1. Cr3Si contact to diamond(111): ML-r2SCAN meta-GGA interface energy 4.04 J m⁻²
2. TiOs contact to Si(001), with As segregated at the interface: ML-r2SCAN meta-GGA interface energy 1.13 J m⁻²
3. PtCoO2 contact to AlGaN2(0001): ML-r2SCAN meta-GGA interface energy -2.18 J m⁻²
4. Pd2Ga contact to diamond(110): ML-r2SCAN meta-GGA interface energy 4.75 J m⁻²
5. YNi3 on AlGaSb2(001): ML-r2SCAN meta-GGA interface energy -0.04 J m⁻²
6. Ca2N contact to H-terminated diamond(001): ML-r2SCAN meta-GGA interface energy 0.72 J m⁻²
7. TiSb2 contact to F-terminated diamond(001): ML-r2SCAN meta-GGA interface energy -3.14 J m⁻²
8. YSb contact to O-terminated diamond(111): ML-r2SCAN meta-GGA interface energy -5.01 J m⁻²
9. LuSi on O-terminated diamond(111): ML-r2SCAN meta-GGA interface energy -6.11 J m⁻²
10. NiAl contact to CdSe(0001): ML-r2SCAN meta-GGA interface energy 1.07 J m⁻²
11. PtBi contact to InGaAs2(110): ML-r2SCAN meta-GGA interface energy 0.48 J m⁻²
12. Sc3RuC4 contact to GaAs(110): ML-r2SCAN meta-GGA interface energy -0.18 J m⁻²
13. TiIr3 contact to F-terminated diamond(001): ML-r2SCAN meta-GGA interface energy -1.55 J m⁻²
14. Ti3Pd5 contact to GaP(001): ML-r2SCAN meta-GGA interface energy 0.25 J m⁻²
15. YSb contact to GaN(10-10): ML-r2SCAN meta-GGA interface energy 0.85 J m⁻²
16. GdSi2 contact to InGaP2(001): ML-r2SCAN meta-GGA interface energy -0.58 J m⁻²
17. Sc3In contact to AlN(10-10): ML-r2SCAN meta-GGA interface energy 0.54 J m⁻²
18. NbGe2 on H-terminated diamond(110): ML-r2SCAN meta-GGA interface energy 0.64 J m⁻²
19. W2B contact to O-terminated diamond(110): ML-r2SCAN meta-GGA interface energy -0.54 J m⁻²
20. InBi contact to SiGe(110): ML-r2SCAN meta-GGA interface energy 0.65 J m⁻²
21. VB2 contact to ZnS(110): ML-r2SCAN meta-GGA interface energy 1.53 J m⁻²
22. NbAu2 contact to ZnS(001): ML-r2SCAN meta-GGA interface energy 1.05 J m⁻²
23. Hf3Rh5 contact to AlSb(001): ML-r2SCAN meta-GGA interface energy 0.58 J m⁻²
24. Zr6FeAl2 contact to Cd2SeTe(001): ML-r2SCAN meta-GGA interface energy -0.46 J m⁻²